Output of a DFT surrogate for materials that may not exist.

When La₄CoIn [No. 216] is calculated with ML-DFT-r2SCAN, the solar-weighted absorptance of an optically thick sample is 36.0 %.